Estimated by a model fitted to DFT

At the ML-estimated HSE06 hybrid DFT level, In on Zr's site next to Si on Hf's site in HfZrO4 in Pc (an ordered alloy) (remark: shallow levels aren't counted) shows a transition level above valence band (+2/+1) of 0.45 eV.

According to estimated HSE06 hybrid DFT, Ca on the Al site neighboring As on the N site in w-aluminum nitride has a binding energy (positive if they attract) (As_N(0) + Ca_Al(-1) → As_N–Ca_Al(-1)) of -0.27 eV.

According to estimated HSE06 hybrid DFT, C on O's site next to S on O's site in monoclinic ZrO2 in P21/c (remark: shallow levels aren't counted) has a transition level above valence band (+8/+6) of 0.91 eV.

At the estimated HSE06 hybrid DFT level, Ni interstitial migration in cuprite cuprous oxide (q=+2) shows a migration barrier of 0.52 eV.

According to ML-predicted HSE06 hybrid DFT, C on the O site neighboring B on the Al site in corundum (alumina) has a binding energy (positive if they attract) (B_Al(0) + C_O(+2) → B_Al–C_O(+2)) of 2.58 eV.

At the surrogate r2SCAN meta-GGA level, I interstitial migration in zinc-blende gallium arsenide (q=+1) shows a migration barrier of 1.14 eV.

According to estimated HSE06 hybrid DFT, N on C's site next to interstitial Be in C in Fd-3m has a binding energy (positive if they attract) (N_C(0) + Be_i(+1) → N_C–Be_i(+1)) of 2.28 eV.

According to ML-HSE06 hybrid DFT, K in an interstitial position neighboring Ag on the B site in hexagonal boron nitride has a binding energy (positive if they attract) (Ag_B(0) + K_i(+1) → Ag_B–K_i(+1)) of 1.41 eV.

At the surrogate HSE06 hybrid DFT level, Nb on the Ga site neighboring Mg on the Ga site in wurtzite gallium nitride in P6_3mc, hexagonal shows a binding energy (positive if they attract) (between neutral defects) of 3.19 eV.

At the ML-estimated HSE06 hybrid DFT level, Te on O's site next to W on In's site in InGaZnO4 in P2/m (an ordered alloy) shows a binding energy (positive if they attract) (Te_O(0) + W_In(+2) → Te_O–W_In(+2)) of 0.28 eV.

According to surrogate HSE06 hybrid DFT, P on the Si site neighboring Ge on the Si site in low quartz (silica) (remark: shallow levels aren't counted) has a transition level above valence band (+1/-1) of 5.52 eV.

According to ML-estimated HSE06 hybrid DFT, B on C's site next to interstitial F in 3C-SiC in F-43m (remark: shallow levels aren't counted) has a transition level above valence band (+2/+1) of 0.32 eV.

According to estimated HSE06 hybrid DFT, F in an interstitial position neighboring Be in an interstitial position in diamond-cubic germanium (remark: shallow levels aren't counted) has a transition level above valence band (+1/-1) of 0.69 eV.

According to surrogate HSE06 hybrid DFT, F in an interstitial position neighboring Ba on the Ge site in α-quartz germanium dioxide (remark: shallow levels aren't counted) has a transition level below conduction band (-2/-3) of 1.74 eV.

According to ML-estimated HSE06 hybrid DFT, Mg on the Sn site neighboring In on the Sn site in rutile tin dioxide in P4_2/mnm, tetragonal has a binding energy (positive if they attract) (In_Sn(-1) + Mg_Sn(0) → In_Sn–Mg_Sn(-1)) of 0.55 eV.

At the estimated r2SCAN meta-GGA level, O-vacancy-assisted migration of O-site As in polar orthorhombic hafnium oxide (q=+3) shows a migration barrier of 1.88 eV.

According to ML-predicted HSE06 hybrid DFT, Cl on S's site next to interstitial vanadium (V, which isn't a vacancy) in 2H-WS2 in P63/mmc (remark: shallow levels aren't counted) has a transition level above valence band (+2/+1) of 0.57 eV.

According to surrogate HSE06 hybrid DFT, Cu in an interstitial position neighboring a substitutional Au atom in diamond cubic silicon in Fd-3m, cubic has a binding energy (positive if they attract) (Au_Si(0) + Cu_i(+1) → Au_Si–Cu_i(+1)) of 0.5 eV.

At the ML-HSE06 hybrid DFT level, Na on the B site neighboring Li on the B site in cubic boron arsenide in F-43m, cubic shows a binding energy (positive if they attract) (between neutral defects) of 1.31 eV.

According to surrogate HSE06 hybrid DFT, C on In's site next to Si on In's site in bixbyite In2O3 in Ia-3 has a binding energy (positive if they attract) (between neutral defects) of 0.82 eV.

According to estimated HSE06 hybrid DFT, K on the Ga site neighboring Ca on the Ga site in monoclinic gallium oxide has a binding energy (positive if they attract) (Ca_Ga(0) + K_Ga(0) → Ca_Ga–K_Ga(0)) of 0.98 eV.

According to surrogate r2SCAN meta-GGA, S migration by the vacancy mechanism in ZnSe in F-43m (zinc-blende, on Se's site, paired with a vacancy of Se, charge -2) has a migration barrier of 2.51 eV.

At the ML-estimated HSE06 hybrid DFT level, As on the N site neighboring As on the N site in β-silicon nitride in P6_3/m, hexagonal shows a binding energy (positive if they attract) (As_N(0) + As_N(+1) → As_N–As_N(+1)) of 0.86 eV.

At the ML-HSE06 hybrid DFT level, C interstitial migration in zircon-type ZrSiO4 (q=0) shows a migration barrier of 1.94 eV.

According to surrogate r2SCAN meta-GGA, P-vacancy-assisted migration of P-site C in zinc-blende indium phosphide (q=+2) has a migration barrier of 2.23 eV.

At the ML-estimated HSE06 hybrid DFT level, S interstitial migration in zinc-blende gallium antimonide (q=0) shows a migration barrier of 0.92 eV.

According to surrogate HSE06 hybrid DFT, a N self-interstitial neighboring K in an interstitial position in disilicon dinitride oxide in Cmc2_1, orthorhombic (remark: shallow levels aren't counted) has a transition level below conduction band (0/-2) of 2.5 eV.

According to ML-HSE06 hybrid DFT, C in an interstitial position neighboring a missing O atom in wurtzite zinc oxide (remark: shallow levels aren't counted) has a transition level above valence band (+4/+2) of 0.1 eV.

At the ML-estimated HSE06 hybrid DFT level, a missing Se atom neighboring F on the Se site in 2H-tungsten diselenide shows a binding energy (positive if they attract) (F_Se(0) + v_Se(-1) → F_Se–v_Se(-1)) of 0.56 eV.

At the surrogate HSE06 hybrid DFT level, Sr on the Mg site neighboring N on the O site in rock-salt magnesium oxide shows a binding energy (positive if they attract) (N_O(+1) + Sr_Mg(+1) → N_O–Sr_Mg(+2)) of 0.71 eV.

At the ML-HSE06 hybrid DFT level, N in an interstitial position neighboring Co in an interstitial position in zinc-blende gallium phosphide shows a binding energy (positive if they attract) (Co_i(+1) + N_i(0) → Co_i–N_i(+1)) of 0.59 eV.

According to ML-HSE06 hybrid DFT, F on the O site neighboring Ba on the Ce site in fluorite ceria has a binding energy (positive if they attract) (Ba_Ce(+1) + F_O(+1) → Ba_Ce–F_O(+2)) of 0.3 eV.